ML estimates for possibly hypothetical materials

We ran ML-r²SCAN+U on LiNiAsO$_4$ in Imma and found that its enthalpy of formation is -1.70 eV atom⁻¹.